Output of a DFT surrogate for possibly hypothetical materials (not first-principles results).

Formula & Method & Free energy of segregation to grain boundaries [eV] \\
\hline
Li dissolved in Au at 900 K & ML-r²SCAN & -0.1 \\
Hf in Ni at 700 K & ML-r²SCAN & -0.9 \\
O in Al at 450 K & ML-r²SCAN & -0.4 \\
Au dissolved in Cu at 550 K & ML-r²SCAN & -0.3 \\